# Output of a DFT surrogate (not calculations)

ML-r2SCAN+rVV10 predicts that the (11-20) surface of BaAgSb [P63/mmc] (from the bulk band edges) has an ionization potential (IP) of 3.32 eV. ML-HSE06 hybrid DFT gives a (01$\bar{1}$2)-oriented trigonal Al1 Ba2 Bi1 O6 surface [No. 164] (from the bulk band edges) an ionization potential (IP) of 6.02 eV.